* Y3Au gate on Al2O3, interfacial oxygen 2 nm⁻²: ML-r²SCAN (remark: a learned potential made the glass) work per unit area to separate the interface without relaxation 3.69 J/m²